At the ML model of a dielectric-dependent hybrid with spin–orbit coupling level, the BaSn₀.₅Ti₀.₅O₃/SrZrO₃ interface on a (001) Sr₀.₅Pb₀.₅ZrO₃ substrate (remark: this method failed a lab check) shows a band offset CBM(SrZrO₃) − CBM(BaSn₀.₅Ti₀.₅O₃) of 1.04 eV. At the ML model of a dielectric-dependent hybrid with spin–orbit coupling level, the β-Al₁.₅In₀.₅O₃/β-Al₀.₅Ga₁.₅O₃ interface on a (−201) β-Ga₂O₃ substrate (remark: this method failed a lab check) shows a band offset CBM(β-Al₀.₅Ga₁.₅O₃) − CBM(β-Al₁.₅In₀.₅O₃) of -0.66 eV. At the ML model of a dielectric-dependent hybrid with spin–orbit coupling level, the β-Ga₂O₃/β-Al₁.₅Ga₀.₅O₃ interface on a (001) β-Ga₂O₃ substrate (remark: this method failed a lab check) shows a band offset CBM(β-Al₁.₅Ga₀.₅O₃) − CBM(β-Ga₂O₃) of 1.26 eV. According to an ML model of a dielectric-dependent hybrid with spin–orbit coupling, the AgNbO₃/SrTiO₃ interface on a (001) BaTiO₃ substrate (remark: this method failed a lab check) has a band offset CBM(SrTiO₃) − CBM(AgNbO₃) of 0.61 eV. According to an ML model of a dielectric-dependent hybrid with spin–orbit coupling, the Ba₀.₅Ca₀.₅Hf₀.₂₅Ti₀.₇₅O₃/SrZrO₃ interface on a (001) AgNbO₃ substrate (remark: this method failed a lab check) has a band offset CBM(SrZrO₃) − CBM(Ba₀.₅Ca₀.₅Hf₀.₂₅Ti₀.₇₅O₃) of 1.80 eV. According to an ML model of a dielectric-dependent hybrid with spin–orbit coupling, the PbZr₀.₅Ti₀.₅O₃/AgTa₀.₅Sb₀.₅O₃ interface on a (001) YScO₃ substrate (remark: this method failed a lab check) has a band offset CBM(AgTa₀.₅Sb₀.₅O₃) − CBM(PbZr₀.₅Ti₀.₅O₃) of -0.01 eV. According to an ML model of a dielectric-dependent hybrid with spin–orbit coupling, the AgNbO₃/LaSc₀.₇₅Y₀.₂₅O₃ interface on a (001) NdScO₃ substrate (remark: this method failed a lab check) has a band offset CBM(LaSc₀.₇₅Y₀.₂₅O₃) − CBM(AgNbO₃) of 3.29 eV. At the ML model of a dielectric-dependent hybrid with spin–orbit coupling level, the β-Al₁.₅In₀.₂₅Ga₀.₂₅O₃/β-Al₁.₂₅In₀.₂₅Ga₀.₅O₃ interface on a (001) β-AlIn₀.₂₅Ga₀.₇₅O₃ substrate (remark: this method failed a lab check) shows a band offset CBM(β-Al₁.₂₅In₀.₂₅Ga₀.₅O₃) − CBM(β-Al₁.₅In₀.₂₅Ga₀.₂₅O₃) of -0.22 eV. According to an ML model of a dielectric-dependent hybrid with spin–orbit coupling, the Ba₀.₅Ca₀.₅HfO₃/BiScO₃ interface on a (001) LaAl₀.₅Y₀.₅O₃ substrate (remark: this method failed a lab check) has a band offset CBM(BiScO₃) − CBM(Ba₀.₅Ca₀.₅HfO₃) of -1.13 eV. According to an ML model of a dielectric-dependent hybrid with spin–orbit coupling, the β-Al₁.₂₅In₀.₅Ga₀.₂₅O₃/β-Al₁.₂₅Ga₀.₇₅O₃ interface on a (−201) β-Al₀.₅In₀.₅GaO₃ substrate (remark: this method failed a lab check) has a band offset CBM(β-Al₁.₂₅Ga₀.₇₅O₃) − CBM(β-Al₁.₂₅In₀.₅Ga₀.₂₅O₃) of 0.24 eV. At the ML model of a dielectric-dependent hybrid with spin–orbit coupling level, β-Al1.5In0.5O3/β-In0.25Ga1.75O3 on β-Al0.5Ga1.5O3(001) (remark: this method failed a lab check) shows a band offset CBM(β-In₀.₂₅Ga₁.₇₅O₃) − CBM(β-Al₁.₅In₀.₅O₃) of -0.95 eV. According to an ML model of a dielectric-dependent hybrid with spin–orbit coupling, the SrTiO₃/PbSnO₃ interface on a (001) PrScO₃ substrate (remark: this method failed a lab check) has a band offset CBM(PbSnO₃) − CBM(SrTiO₃) of 0.02 eV. According to an ML model of a dielectric-dependent hybrid with spin–orbit coupling, the BiScO₃/CaHf₀.₂₅Sn₀.₇₅O₃ interface on a (001) BaTiO₃ substrate (remark: this method failed a lab check) has a band offset CBM(CaHf₀.₂₅Sn₀.₇₅O₃) − CBM(BiScO₃) of 0.51 eV. At the ML model of a dielectric-dependent hybrid with spin–orbit coupling level, the K₀.₅Na₀.₅NbO₃/Ca₀.₅Pb₀.₅Sn₀.₂₅Ti₀.₇₅O₃ interface on a (001) KTa₀.₂₅Sb₀.₇₅O₃ substrate (remark: this method failed a lab check) shows a band offset CBM(Ca₀.₅Pb₀.₅Sn₀.₂₅Ti₀.₇₅O₃) − CBM(K₀.₅Na₀.₅NbO₃) of 0.59 eV. At the ML model of a dielectric-dependent hybrid with spin–orbit coupling level, the Ba₀.₅Sr₀.₅TiO₃/KTaO₃ interface on a (001) SrHf₀.₂₅Ti₀.₇₅O₃ substrate (remark: this method failed a lab check) shows a band offset CBM(KTaO₃) − CBM(Ba₀.₅Sr₀.₅TiO₃) of 0.10 eV. According to an ML model of a dielectric-dependent hybrid with spin–orbit coupling, the YGa₀.₂₅Lu₀.₇₅O₃/BaSnO₃ interface on a (001) LaAl₀.₇₅Lu₀.₂₅O₃ substrate (remark: this method failed a lab check) has a band offset CBM(BaSnO₃) − CBM(YGa₀.₂₅Lu₀.₇₅O₃) of -3.31 eV. At the ML model of a dielectric-dependent hybrid with spin–orbit coupling level, the Ca₀.₅Pb₀.₅TiO₃/Ba₀.₅Sr₀.₅TiO₃ interface on a (001) SrTiO₃ substrate (remark: this method failed a lab check) shows a band offset CBM(Ba₀.₅Sr₀.₅TiO₃) − CBM(Ca₀.₅Pb₀.₅TiO₃) of -0.11 eV. According to an ML model of a dielectric-dependent hybrid with spin–orbit coupling, PbTiO3/KNbO3 on SrHfO3(001) (remark: this method failed a lab check) has a band offset CBM(KNbO₃) − CBM(PbTiO₃) of -0.35 eV. According to an ML model of a dielectric-dependent hybrid with spin–orbit coupling, Ba0.5Sr0.5Sn0.25Ge0.75O3/Ba0.5Sr0.5Sn0.25Ti0.75O3 on La0.5Y0.5ScO3(001) (remark: this method failed a lab check) has a band offset CBM(Ba₀.₅Sr₀.₅Sn₀.₂₅Ti₀.₇₅O₃) − CBM(Ba₀.₅Sr₀.₅Sn₀.₂₅Ge₀.₇₅O₃) of 1.48 eV. At the ML model of a dielectric-dependent hybrid with spin–orbit coupling level, the SrZr₀.₂₅Sn₀.₇₅O₃/SrHfO₃ interface on a (001) La₀.₅Bi₀.₅ScO₃ substrate (remark: this method failed a lab check) shows a band offset CBM(SrHfO₃) − CBM(SrZr₀.₂₅Sn₀.₇₅O₃) of 1.09 eV. At the ML model of a dielectric-dependent hybrid with spin–orbit coupling level, the Sr₀.₅Pb₀.₅TiO₃/K₀.₅Ag₀.₅NbO₃ interface on a (001) Ba₀.₅Sr₀.₅TiO₃ substrate (remark: this method failed a lab check) shows a band offset CBM(K₀.₅Ag₀.₅NbO₃) − CBM(Sr₀.₅Pb₀.₅TiO₃) of -0.56 eV. At the ML model of a dielectric-dependent hybrid with spin–orbit coupling level, the SrHfO₃/Ba₀.₅Pb₀.₅HfO₃ interface on a (001) YGa₀.₂₅Lu₀.₇₅O₃ substrate (remark: this method failed a lab check) shows a band offset CBM(Ba₀.₅Pb₀.₅HfO₃) − CBM(SrHfO₃) of -1.43 eV. At the ML model of a dielectric-dependent hybrid with spin–orbit coupling level, the β-Ga₂O₃/β-Al₀.₂₅In₀.₅Ga₁.₂₅O₃ interface on a (001) β-In₀.₂₅Ga₁.₇₅O₃ substrate (remark: this method failed a lab check) shows a band offset CBM(β-Al₀.₂₅In₀.₅Ga₁.₂₅O₃) − CBM(β-Ga₂O₃) of -0.09 eV. At the ML model of a dielectric-dependent hybrid with spin–orbit coupling level, the KNbO₃/LaGa₀.₂₅Sc₀.₇₅O₃ interface on a (001) SrSnO₃ substrate (remark: this method failed a lab check) shows a band offset CBM(LaGa₀.₂₅Sc₀.₇₅O₃) − CBM(KNbO₃) of 3.35 eV.